Machine-learning estimates, not calculations

[ML-estimated r2SCAN+rVV10] BiF₃(010)/t-ZrO₂(001): work of separation = 1.4 J/m²
[ML-estimated r2SCAN+rVV10] hexagonal Co(0001)/LaTe(100): work of separation = 2.06 J/m²
[ML-estimated r2SCAN+rVV10] Lu(101̄1)/SrGd₂O₄(001) (remark: this method failed a lab check: work of separation): work of separation = 2.21 J/m²
[ML-estimated r2SCAN+rVV10] PtCoO₂(011̄2)/Au₂O₃(110) (remark: this method failed a lab check: work of separation): work of separation = 1.81 J/m²
[ML-estimated r2SCAN+rVV10] LaNi₂(100)/LaCu₂(101̄1): work of separation = 2.45 J/m²
[ML-estimated r2SCAN+rVV10] Ta-ended aluminium diboride-type TaB₂(0001) covered by Cu(111) (remark: this method has passed no lab check, and failed one on pairs that react): work of separation = 4.39 J/m²
[ML-estimated r2SCAN+rVV10] P6/mmm AlB2(0001) on Pm-3n Nb3Au(110): work of separation = 4.87 J/m²
[ML-estimated r2SCAN+rVV10] NbGa₃(001)/TiGa₃(112): work of separation = 2.91 J/m²